Ca2AgCu2 in Immm by ML-r2SCAN → average elastic wave velocity v_m 2.3 km s⁻¹
Sr3SiCl2 in Fddd by ML-r²SCAN+rVV10 → average elastic wave velocity v_m 2.7 km s⁻¹
PrRu4Si12 in Im-3 by ML-r2SCAN → average elastic wave velocity v_m 3.9 km s⁻¹
TaSb3S5 in Im-3 by ML-r2SCAN → average elastic wave velocity v_m 1.8 km s⁻¹
MgGd2F8 in P4/mmm by ML-r2SCAN → average elastic wave velocity v_m 3.1 km s⁻¹
Sn6SSe5 in C2/m by ML-r²SCAN+rVV10 → average elastic wave velocity v_m 2.5 km s⁻¹
Nd2Cd5S8 in P63/m by ML-r2SCAN → average elastic wave velocity v_m 2.3 km s⁻¹
Na2SO3 (sodium sulfite) in P-3m1 by ML-r2SCAN → average elastic wave velocity v_m 3.3 km s⁻¹
TaNbSb4Mo10 in I4mm by ML-r2SCAN → average elastic wave velocity v_m 3.3 km s⁻¹
BaPO4 in Immm by ML-r²SCAN+U → average elastic wave velocity v_m 2.5 km s⁻¹
Mg2NiIn in Fm-3m by ML-r2SCAN → average elastic wave velocity v_m 2.7 km s⁻¹
YIrAl4Ge2 in R-3m by ML-r2SCAN → average elastic wave velocity v_m 3.4 km s⁻¹
SrMg3Ge2 in C2/m by ML-r2SCAN → average elastic wave velocity v_m 3.3 km s⁻¹
In7GaP8 in F-43m by ML-r²SCAN+rVV10 → average elastic wave velocity v_m 3.1 km s⁻¹
ScRhPdSn in R3m by ML-r2SCAN → average elastic wave velocity v_m 2.3 km s⁻¹
Pd2In3Se in Pm by ML-r2SCAN → average elastic wave velocity v_m 2.0 km s⁻¹
ZnIrSn in Pmm2 by ML-r2SCAN → average elastic wave velocity v_m 2.5 km s⁻¹
Na2Mg4Al10BPd3 in Pmm2 by ML-r2SCAN → average elastic wave velocity v_m 3.8 km s⁻¹
V5Sn3B in P63/mcm by ML-r2SCAN → average elastic wave velocity v_m 3.8 km s⁻¹
Ca2Cu4SbAs3 in P-4m2 by ML-r2SCAN → average elastic wave velocity v_m 2.5 km s⁻¹
ZnIn2SnP4 in Pmn21 by ML-r²SCAN+rVV10 → average elastic wave velocity v_m 3.2 km s⁻¹
CaSb7Te7H6Ir7Pt in Cm by ML-r2SCAN → average elastic wave velocity v_m 2.7 km s⁻¹
V2Mn2C in P4/mmm by ML-r2SCAN → average elastic wave velocity v_m 4.7 km s⁻¹
Au3In2Sn2 in C2/m by ML-r2SCAN → average elastic wave velocity v_m 1.4 km s⁻¹